This document contains no calculations or measurements, only machine-learned estimates of what each named method would give. Some random noise has been added.

As for the vacancy-centred TeP3V cluster in germanium, the overall cluster binding energy (all species neutral, positive when more stable than the fully separated parts) with surrogate HSE06 comes out at 6.8 eV.
Question: For an In–Nb defect pair (In_Si–Nbᵢ) in Si, what is the E_b (neutral pair from neutral constituents, energy released on pairing) in surrogate HSE06? Answer: 1.9 eV.
For the Be–Ta complex (Be_Ge–Ta_Ge) in zinc blende Si0.5Ge0.5 (ordered alloy structure), the binding energy of the complex for neutral defects (positive = bound) at the surrogate HSE06 level of theory is 0.7 eV.
According to surrogate HSE06, the binding energy of the complex (neutral defects, positive if bound) for Hf at a substitutional site neighboring Sn at a substitutional site in Ge equals about 0.7 eV.
Modelling the Zn_{i}–V_{Si} pair in zinc-blende SiGe (F-43m, an ordered alloy) with surrogate HSE06, one finds that the pairing energy (neutral pair from neutral constituents, positive if bound) is about 4.14 eV.
This section concerns a single Co interstitial added to the dopant-decorated vacancy GaV in diamond cubic silicon (Fd-3m), whose sequential binding energy (energy with which the preformed neutral cluster holds one further neutral interstitial) in surrogate HSE06 is 3.27 eV.
Our surrogate HSE06 estimate of the binding energy (positive if bound) for neutral pair from neutral constituents for a defect pair of a rhenium substitutional and a carbon substitutional in diamond cubic Si is 1.13 eV.
Within the surrogate HSE06 approximation, the Eb (isolated defects minus complex) for neutral pair from neutral constituents for a C(Ge)-Na(Ge) pair in germanium takes the value 1.2 eV.
The total binding energy for a monovacancy with one Te and two Sb substituted in its first shell in diamond cubic Si (Fd-3m) (remark: all defects neutral), according to surrogate HSE06, is 6.1 eV.
Density functional theory with surrogate HSE06 puts the pairing energy (> 0 is attractive) for neutral pair from neutral constituents for Ag on Ge's site next to Bi on Si's site in zinc-blende SiGe (F-43m, an ordered alloy) at 1.37 eV.
Evaluating the interstitial trapping energy for a single Mo interstitial held at a single Sb2V defect in diamond cubic elemental silicon (remark: all defects neutral) with surrogate HSE06 gives about 2.68 eV.
Note that the surrogate HSE06 interstitial trapping energy (energy before capture minus energy after, neutral charge states throughout) for interstitial Zr bound to a cluster of one P substituted next to a vacancy in diamond-cubic Ge is 3.19 eV.
Next is vanadium in an interstitial position complexed with a substitutional rhenium atom in Ge, where surrogate HSE06 puts the association energy for neutral pair from neutral constituents (positive if bound) at about 2.4 eV.
Q: What is the surrogate HSE06 binding energy (positive if they attract) (between neutral defects) for the (Pd_Si–Al_i) defect complex in zinc-blende Si0.5Ge0.5 (an ordered alloy)? A: about 2.7 eV.
